Neural-network predictions:

crystal & theory & remark & result \\
\hline
In$_{0.5}$Ga$_{0.5}$As$_{0.1875}$Sb$_{0.8125}$–In$_{0.375}$Al$_{0.25}$Ga$_{0.375}$As heterointerface grown on InP(110) & ML-HSE06 + SOC & this method failed a lab check & ΔE$_{c}$ (In$_{0.375}$Al$_{0.25}$Ga$_{0.375}$As relative to In$_{0.5}$Ga$_{0.5}$As$_{0.1875}$Sb$_{0.8125}$) -0.21 eV \\
ZnSe0.6875Te0.3125/In0.125Al0.75Ga0.125As on GaAs(001) & ML-HSE06 + SOC & this method failed a lab check & ΔE$_{c}$ (In$_{0.125}$Al$_{0.75}$Ga$_{0.125}$As relative to ZnSe$_{0.6875}$Te$_{0.3125}$) 0.10 eV \\
AlAs–Al$_{0.75}$Ga$_{0.25}$As$_{0.875}$P$_{0.125}$ heterointerface grown on In$_{0.4375}$Al$_{0.5625}$P(001) & ML-HSE06 + SOC & this method failed a lab check & ΔE$_{c}$ (Al$_{0.75}$Ga$_{0.25}$As$_{0.875}$P$_{0.125}$ relative to AlAs) 0.09 eV \\
GaAs–In$_{0.875}$Ga$_{0.125}$As$_{0.125}$P$_{0.875}$ heterointerface grown on Si$_{0.25}$Ge$_{0.75}$(001) & ML-HSE06 + SOC & this method failed a lab check & ΔE$_{c}$ (In$_{0.875}$Ga$_{0.125}$As$_{0.125}$P$_{0.875}$ relative to GaAs) -0.18 eV \\
GaSb–GaSb$_{0.9375}$P$_{0.0625}$ heterointerface grown on GaSb(001) & ML-HSE06 + SOC & this method failed a lab check & ΔE$_{c}$ (GaP$_{0.0625}$Sb$_{0.9375}$ relative to GaSb) -0.07 eV \\
Ga$_{0.125}$Al$_{0.875}$Sb–Ga$_{0.5}$In$_{0.5}$Sb heterointerface grown on InAs(001) & ML-HSE06 + SOC & this method failed a lab check & ΔE$_{c}$ (In$_{0.5}$Ga$_{0.5}$Sb relative to Al$_{0.875}$Ga$_{0.125}$Sb) -0.51 eV \\
GaAs0.9375P0.0625/Si0.1875Ge0.8125 on Ge(001) & ML-HSE06 + SOC & this method failed a lab check & ΔE$_{c}$ (Si$_{0.1875}$Ge$_{0.8125}$ relative to GaAs$_{0.9375}$P$_{0.0625}$) 0.01 eV \\
GaSb–In$_{0.625}$Al$_{0.375}$P$_{0.5}$Sb$_{0.5}$ heterointerface grown on InP(001) & ML-HSE06 + SOC & this method failed a lab check & ΔE$_{c}$ (In$_{0.625}$Al$_{0.375}$P$_{0.5}$Sb$_{0.5}$ relative to GaSb) -0.06 eV \\
Hg0.25Zn0.75S0.0625Te0.9375/GaAs0.125Sb0.875 on In0.5Ga0.5P0.5Sb0.5(001) & ML-HSE06 + SOC & this method failed a lab check & ΔE$_{c}$ (GaAs$_{0.125}$Sb$_{0.875}$ relative to Hg$_{0.25}$Zn$_{0.75}$S$_{0.0625}$Te$_{0.9375}$) -0.16 eV \\
In$_{0.9375}$Al$_{0.0625}$As$_{0.875}$P$_{0.125}$–CdTe$_{0.3125}$S$_{0.6875}$ heterointerface grown on CdSe(001) & ML-HSE06 + SOC & this method failed a lab check & ΔE$_{c}$ (CdS$_{0.6875}$Te$_{0.3125}$ relative to In$_{0.9375}$Al$_{0.0625}$As$_{0.875}$P$_{0.125}$) 0.30 eV \\
Si$_{0.15625}$Ge$_{0.71875}$Sn$_{0.125}$–Sn$_{0.0625}$Si$_{0.9375}$ heterointerface grown on Si$_{0.625}$Ge$_{0.375}$(001) & ML-HSE06 + SOC & this method failed a lab check & ΔE$_{c}$ (Si$_{0.9375}$Sn$_{0.0625}$ relative to Si$_{0.15625}$Ge$_{0.71875}$Sn$_{0.125}$) -0.34 eV \\
Ga$_{0.25}$Al$_{0.75}$N–In$_{0.3125}$Al$_{0.5625}$Ga$_{0.125}$N heterointerface grown on Al$_{0.25}$Ga$_{0.75}$N(0001) & ML-HSE06 + SOC & this method failed a lab check & ΔE$_{c}$ (In$_{0.3125}$Al$_{0.5625}$Ga$_{0.125}$N relative to Al$_{0.75}$Ga$_{0.25}$N) -1.26 eV \\
InAs0.75P0.25/CdS on InP(001) & ML-HSE06 + SOC & this method failed a lab check & ΔE$_{c}$ (CdS relative to InAs$_{0.75}$P$_{0.25}$) 0.15 eV \\
In0.875Ga0.125As/AlAs0.3125Sb0.6875 on AlP(001) & ML-HSE06 + SOC & this method failed a lab check & ΔE$_{c}$ (AlAs$_{0.3125}$Sb$_{0.6875}$ relative to In$_{0.875}$Ga$_{0.125}$As) 0.29 eV \\
Si/Ge0.96875Sn0.03125 on GaAs(001) & ML-HSE06 + SOC & this method failed a lab check & ΔE$_{c}$ (Ge$_{0.96875}$Sn$_{0.03125}$ relative to Si) 0.66 eV \\
Ga$_{0.625}$In$_{0.375}$P–ZnTe$_{0.125}$Se$_{0.875}$ heterointerface grown on Si(110) & ML-HSE06 + SOC & this method failed a lab check & ΔE$_{c}$ (ZnSe$_{0.875}$Te$_{0.125}$ relative to In$_{0.375}$Ga$_{0.625}$P) 0.01 eV \\